Approximate values from a learned model (not first-principles results)

W3Ru4Cu9Be34Sc12 (space group No. 6)
functional: ML-r²SCAN
plasma frequency: 2.20 eV

Mg2V18Cr15AgPd4 (space group P1)
functional: ML-r²SCAN
plasma frequency: 1.99 eV

Ca9ReO9 (space group P4/nmm)
functional: ML-r²SCAN
plasma frequency: 1.50 eV

NiScY (space group No. 189)
functional: ML-r²SCAN
plasma frequency: 2.58 eV

Ag7SiCl12 (space group No. 148)
functional: ML-r²SCAN
plasma frequency: 1.05 eV

Al3TiMgNa (space group No. 99)
functional: ML-r²SCAN
plasma frequency: 3.42 eV

ZnRu2Ge (space group No. 225)
functional: ML-r²SCAN
plasma frequency: 7.00 eV

Ru3IrAl6La2 (space group No. 225)
functional: ML-r2SCAN, from the Fermi surface
mean plasma frequency: 3.10 eV

Ga4Cu3Pt5Rh2O2 (space group Pmmm)
functional: ML-r²SCAN
plasma frequency: 3.36 eV

Sc5Ge2As (space group No. 140)
functional: ML-r²SCAN
plasma frequency: 1.99 eV

Ru9Pd12Zn33Sr (space group No. 123)
functional: ML-r²SCAN
plasma frequency: 3.31 eV

GaRh9Ti2 (space group No. 123)
functional: ML-r²SCAN
plasma frequency: 4.71 eV

SeRh5Pt6 (space group No. 71)
functional: ML-r²SCAN
plasma frequency: 4.10 eV

Rh5Sr (space group No. 12)
functional: ML-r2SCAN+rVV10
plasma frequency: 4.23 eV

Y4GaNiAs8Pd6 (space group No. 123)
functional: ML-r²SCAN
plasma frequency: 3.46 eV

Sn2Mn2La (space group No. 11)
functional: ML-r²SCAN
plasma frequency: 1.88 eV